Machine-learning estimates, not calculations

monoclinic HfO2, Na_Hf-Sn_Hf complex
functional: surrogate HSE06
binding energy (positive if they attract) (Na_Hf(0) + Sn_Hf(0) → Na_Hf–Sn_Hf(0)): 0.31 eV

α-quartz SiO2 (P3221), Na_i interstitial beside Sr replacing a Si atom
functional: ML-estimated HSE06
reaction energy gain for Sr_Si(0) + Na_i(+1) → Sr_Si–Na_i(+1): 1.18 eV

bixbyite In2O3, interstitial C immediately neighbouring Ge at a site normally held by In
functional: ML-HSE06
binding energy of the +1 complex: 0.96 eV

hafnon, HfSiO4, nearest-neighbor pair of a Co interstitial and Mg in place of one Hf atom
functional: ML-HSE06
binding energy (Fermi level at the conduction band's bottom): -0.44 eV

rock-salt MgO, interstitial K next to interstitial Ni
functional: surrogate HSE06
fixed-charge binding energy for K_i(+1) + Ni_i(+3) → K_i–Ni_i(+4): -1.12 eV

anatase TiO2 (I41/amd), complex of Sr in place of one Ti atom and interstitial H
functional: ML-estimated HSE06
binding energy with pair and constituents neutral: 2.39 eV

wurtzite GaN, Sc atom occupying a Ga site next to interstitial K
functional: estimated HSE06
binding energy in the neutral charge state: 0.15 eV

Si2N2O (Cmc21), Sc occupying one Si site immediately neighbouring a vacancy on the Si sublattice
functional: estimated HSE06
stabilization energy of the pair in Sc_Si(-1) + v_Si(-2) → Sc_Si–v_Si(-3): -0.26 eV

wurtzite AlN (P63mc), Na_Al-Na_Al pair
functional: ML-estimated HSE06
pair binding energy at total charge 0: 1.1 eV

wurtzite ZnO, Ag substituting for Zn as a nearest neighbour of the Zn vacancy
functional: ML-estimated HSE06
binding energy (attraction positive) for Ag_Zn(0) + v_Zn(-2) → Ag_Zn–v_Zn(-2): 0.56 eV

α-Al2O3 (R-3c), C_Al-Cu_i pair
functional: surrogate HSE06
binding energy of the neutral pair: 5.49 eV

zinc-blende AlAs, nearest-neighbor pair of a Ca_Al substitution and a C atom occupying an As site
functional: ML-HSE06
binding energy associated with C_As(-1) + Ca_Al(-1) → C_As–Ca_Al(-2): -0.17 eV